amorphous Si71Zr29 oxide by ML-r2SCAN+rVV10 (remark: a learned potential made the glass) → mass density 3.01 g/cc
ScSe on Ge (111) by ML-r2SCAN with HSE06 band edges (remark: this method failed a lab check) → barrier height Φ_Bn 0.57 eV
La2Hf3O9 (space group C2/m, monoclinic) by ML-r2SCAN meta-GGA → hole effective mass 2.65 mₑ
SrAgInF6 (space group P4_2nm, tetragonal) by ML-r2SCAN meta-GGA → m_e* 0.57 mₑ
Re3HgPBrF27 (space group C2, monoclinic) by ML-r2SCAN+rVV10 → hole effective mass 44 mₑ
bilayer FeI2 by ML-r2SCAN+rVV10 (remark: this method failed a lab check) → reversible work of separation per unit interface area 0.216 J m-2
interface of β-In0.25Al0.75GaO3 with β-Ga0.75Al1.25O3 on a (001) β-Al1.25In0.5Ga0.25O3 substrate by an ML model of a dielectric-dependent hybrid + spin-orbit coupling (remark: this method failed a lab check) → electron barrier from β-Al0.75In0.25GaO3 into β-Al1.25Ga0.75O3 0.63 eV
a-Nb0.6Al0.4O1.8 on InAlAs2 by ML-r2SCAN with hybrid band edges (remark: a learned potential made the glass; this method failed a lab check) → electron injection barrier 0.70 eV
K3Lu3Sb3H5Pd4 (space group F-43m, cubic) by ML-r2SCAN meta-GGA → predicted bandgap energy 0.24 eV
cubic AlP (110) on top of tetragonal PdS (100) by ML-r2SCAN+rVV10 with HSE06 band edges → hole barrier from AlP into PdS -0.15 eV
InBrCl4 (space group C2/c, monoclinic) by ML-r2SCAN+rVV10 → formation energy from the elements -0.97 eV atom⁻¹
Co2CrO5 (space group P2/c) by ML-r2SCAN+U → m_e* 5.2 mₑ
Ba10Co2Fe3Mo5O30 (space group P-1, triclinic) by ML-r2SCAN+U → predicted bandgap energy 0.72 eV
amorphous B70Mo18La12 oxide by ML-r2SCAN with HSE06's shift (remark: a learned potential made the glass; this method failed a lab check) → predicted Tauc optical gap 4.34 eV
BaO-ended cubic perovskite-type BaZrO3 (001)/Os (0001) interface by ML-r2SCAN+rVV10 (remark: this method failed a lab check) → interfacial cleavage energy 0.77 J m-2
Mg3BeSe4 (110) surface (space group P-43m, cubic) by ML-r2SCAN+rVV10 → surface energy 0.63 J m-2